MgLaPdOs in Amm2 was studied in ML-r2SCAN, where its shear modulus equals 31.7 GPa.
Within ML-r2SCAN+rVV10, Na8MnAg2Te2I12Cl8 in P-1 is found to have a predicted band gap of 1.06 eV.
Within ML-r2SCAN, ZrNbO4 in Cmmm is found to have a bulk modulus of 226 GPa.
Within ML-r2SCAN+rVV10, Fe(100) on top of Nb3Ge(100) (remark: this method failed a lab check) is found to have a work of separation of 4.06 J/m².
Within ML-r2SCAN+rVV10 with HSE06 band edges, Pm-3m CsCl(110) on I-42d CuInS2(110) is found to have a valence offset (film less substrate) of -2.78 eV.
CsTlCeSe3 in Cmcm was studied in ML-r2SCAN+rVV10, where its predicted band gap equals 0.84 eV.
Sc4BAsP4 in P3m1 was studied in ML-r2SCAN+rVV10, where its predicted band gap equals 0.00 eV.
Within ML-r2SCAN+rVV10, amorphous Si62N22Al16 oxynitride with 20% N (remark: a learned potential made the glass) is found to have a Young's modulus of 114 GPa.